compound; space group; system; theory; remark; result
Rb3SbSe4; Pnma; F on Se's site, in the growth that favours it most; ML-r²SCAN+rVV10 with HSE06 band edges; further charges may be stable; formation energy with Fermi level in mid gap 1.08 eV
TlCaAgCl6; P-31c, no. 163; -; ML-HSE06; -; estimated band gap 2.21 eV